Machine-learning estimates, not calculations

Compound; Space group; Case; Functional; Result
alpha-quartz SiO2; P3221; Ge on Si's site next to interstitial Cu; estimated HSE06 hybrid DFT; complex binding energy ((Ge_Si-Cu_i)^{•} formed from Ge_Si^{×} + Cu_i^{•}, energy cost of separating the pair) 0.1 eV
ferroelectric orthorhombic hafnium oxide; -; As–Ta defect pair (As_O–Ta_Hf); estimated HSE06 hybrid DFT; complex binding energy ((As_O-Ta_Hf)^{••••} formed from As_O^{•••} + Ta_Hf^{•}, energy cost of separating the pair) -0.06 eV
3C-silicon carbide; -; Be–Mo defect pair (Be_Si–Mo_Si); surrogate HSE06 hybrid DFT; complex binding energy ((Be_Si-Mo_Si)′ formed from Be_Si′′ + Mo_Si^{•}, energy cost of separating the pair) 1.32 eV
ordered Hf0.5Zr0.5O2; Pc; Be–O defect pair (Be_Zr–O_Hf), atomically ordered alloy; estimated HSE06 hybrid DFT; complex binding energy ((Be_Zr-O_Hf)′ formed from Be_Zr′′ + O_Hf^{•}, energy cost of separating the pair) 1.22 eV
monoclinic zirconia; P21/c; Ga–Mg defect pair (Ga_O–Mg_Zr); ML-predicted HSE06 hybrid DFT; complex binding energy ((Ga_O-Mg_Zr)′ formed from Ga_O^{•} + Mg_Zr′′, energy cost of separating the pair) 1.57 eV
indium phosphide (InP); -; Be–O defect pair (Be_i–O_i); estimated HSE06 hybrid DFT; complex binding energy ((Be_i-O_i)^{••} formed from Be_i^{••} + O_i^{×}, energy cost of separating the pair) 0.37 eV
hafnium silicate (HfSiO4); I41/amd; Zr–vacancy defect pair (Zr_Hf–V_Hf); ML-predicted HSE06 hybrid DFT; complex binding energy ((Zr_Hf-V_Hf)^{•} formed from Zr_Hf^{×} + V_Hf^{•}, energy cost of separating the pair) 0.02 eV
gallium arsenide (GaAs); -; Si–C defect pair (Si_Ga–C_i); ML-estimated HSE06 hybrid DFT; complex binding energy (Fermi level at the conduction band minimum, energy cost of separating the pair) 0.98 eV
silicon (Si); -; Ag–Te defect pair (Ag_Si–Te_Si); ML-predicted HSE06 hybrid DFT; complex binding energy ((Ag_Si-Te_Si)^{••} formed from Ag_Si^{×} + Te_Si^{••}, energy cost of separating the pair) 0.98 eV